Output of a DFT surrogate:

Formula; Symmetry; Case; Functional; Remark; Result
YCsP2Se7; C2; (310) surface; ML-r2SCAN+rVV10; -; ionization energy 5.40 eV
crystalline Hf3MoN4/a-SiO2; -; -; ML-r2SCAN; a learned potential made the glass; unrelaxed work of separation 0.62 J/m²
In2ClF; Pmc21; -; ML-HSE06; -; predicted band gap 1.03 eV
Zn0.1875Cd0.8125Se/Zn0.125Cd0.8125Mg0.0625Se on InP(001); -; -; ML-HSE06 + SOC; this method failed a lab check; electron barrier from the first layer into the second 0.03 eV
BAlF6; R-3; -; ML-r2SCAN; -; static permittivity 4.28
C18H11BF2N2O2; P21; -; ML-HSE06; -; predicted band gap 2.43 eV
PaThO4; R-3m; -; ML-r2SCAN; -; shear modulus 88 GPa
Mg3Nb4Ge3Te2O22; R3m; -; ML-r2SCAN; -; energy of formation -2.29 eV/atom
Hf3PoO8; P-1; O vacancy migration, ion charge: -2, path: the easiest; ML-r2SCAN on a learned potential's paths; -; migration barrier 0.82 eV
Sn3Ni3Cu3Fe4Ge3; P63/mcm; -; ML-r2SCAN; without LO-TO splitting; top optical phonon 288 cm-1
crystalline GaW/a-HfO2, with 2 O/nm² at the interface; -; -; ML-r2SCAN; "a learned potential made the glass; this method failed a lab check"; effective work function 4.28 eV
antimony in titanium at 750 K; -; -; ML-r2SCAN; -; free energy of segregation to grain boundaries -0.30 eV
NiW4Fe; P4/mmm; -; ML-r2SCAN; -; predicted band gap 0.00 eV
Au3Al2CaSr; P2/m; (001) surface; ML-r2SCAN; -; adsorption energy of N by r2SCAN -0.66 eV
CuPd(110) on YF3(010) (β-YF3 structure); -; -; ML-r2SCAN+rVV10; this method failed a lab check; work of separation 0.47 J/m²
Hf2Ba3Se7; I4/mmm; -; ML-DD-r2SCANH with spin-orbit coupling; -; predicted band gap 1.22 eV
Ta14V21Si3Ni2; I4/mmm; -; ML-r2SCAN; -; shear modulus 76 GPa
NiRhGa; P-3m1; -; ML-r2SCAN; -; phonon-limited resistivity at 300 K 11.3 μΩ cm
Al0.25Ga0.75N–zinc oxide heterointerface grown on Al0.75Ga0.25N(0001); -; -; ML-HSE06 + SOC; this method failed a lab check; electron barrier from the first layer into the second -0.73 eV
a-Te-S-Ge (25 at.% S and 19 at.% Ge, balance Te); -; -; ML-r2SCAN+D3; a learned potential made the glass; predicted gap without tail states 1.18 eV
Zn2Ag4Mg3; Cccm; -; ML-r2SCAN+rVV10, quasi-harmonic to first order; -; mean linear thermal expansion at 300 K by r2SCAN 20.1 10⁻⁶/K
Sb; R-3m; Fe in dilute solid solution; ML-r2SCAN+rVV10; -; heat of solution from its element 1.74 eV
a-SiO2/(Sm,Sr)O_x/a-HfO2 (Sm:Sr = 75:25 in the interlayer); -; -; ML-r2SCAN; "a learned potential made the glass; this method failed a lab check; the HfO2 is largely crystalline"; threshold shift -0.714 V
Hf3Cr2Si2H2C; C2; -; ML-r2SCAN; -; bulk modulus 148 GPa